1. Sr12Mg3Al5Cr2Fe2 (space group P4/mmm): ML-r²SCAN interband imaginary permittivity ε″ at 0.75 eV 35
2. Ta8AlV4Fe3 (space group R-3, no. 148): ML-r²SCAN interband imaginary permittivity ε″ at 0.75 eV 68
3. Ti6SiTe2 (space group P-62m, no. 189): ML-r²SCAN interband imaginary permittivity ε″ at 0.75 eV 47
4. Pd2AuIn (space group P4/mmm, no. 123): ML-r²SCAN interband imaginary permittivity ε″ at 0.75 eV 47